{"compound": "CuAu(101)/Re-terminated ReB2(0001) interface", "method": "ML-r2SCAN+rVV10", "remark": "this method failed a lab check", "work of separation (WoS) [J/m^2]": 3.6}
{"compound": "SbRu/a-Al2O3 stack", "method": "ML-r2SCAN", "remark": "a learned potential made the glass", "work of separation with slabs frozen at the interface geometry [J/m^2]": 0.1}
{"compound": "FeSe2", "space_group": "Pnnm", "system": "Sb atom occupying a Se lattice site", "method": "ML-HSE06", "remark": "further charges may be stable", "E(0/-) - E_VBM [eV]": 0.7}
{"compound": "Al0.8125Ga0.1875As0.9375P0.0625/GaAs heterojunction, pseudomorphic on In0.5Al0.5P(001)", "method": "ML-HSE06+SOC", "remark": "this method failed a lab check", "valence band step from the second layer to the first layer [eV]": -0.5}
{"compound": "MgAs2", "space_group": "C2/c", "system": "vacancy-mediated Mg self-diffusion, path: the easiest", "method": "ML-r2SCAN on a learned potential's paths", "migration energy barrier [eV]": 0.7}
{"compound": "CaAl2O(BO3)2", "space_group": "R-3c", "system": "Ca migration by the interstitial mechanism, charge: 2, path: the easiest", "method": "ML-HSE06 on a learned potential's paths", "migration energy barrier [eV]": 1.1}
{"compound": "KH2ICl8", "space_group": "P-1", "method": "ML-r2SCAN and r2SCAN+rVV10", "static ε_r": 8}
{"compound": "Ru3V/a-SiO2 stack", "method": "ML-r2SCAN", "remark": "a learned potential made the glass", "work of separation with slabs frozen at the interface geometry [J/m^2]": 1.2}
{"compound": "melt-quenched amorphous Si0.44La0.38B0.18O1.72", "method": "ML-r2SCAN+rVV10", "remark": "a learned potential made the glass", "mass density [g/cm3]": 4.2}
{"compound": "orthorhombic AlGaN2(100) [wurtzite (11-20)] on half-Heusler TaRuSb(110)", "method": "ML-r2SCAN+rVV10", "remark": "this method failed a lab check", "work of interfacial separation [J/m^2]": 2.2}
{"compound": "Hf3B2As4", "space_group": "Immm", "system": "(101) surface", "method": "ML-r2SCAN", "workfunction [eV]": 4.4}
{"compound": "Si5C4", "space_group": "I-4", "method": "ML-r2SCAN", "static ε_r": 11}